Surrogate-model predictions

Q: What does ML-predicted HSE06 give for a Lu_Al substitution beside Ca at an Al site in wurtzite AlN in P63mc (remark: shallow levels aren't counted)?
A: The ε(+1/0) above the valence band maximum is 0.52 eV.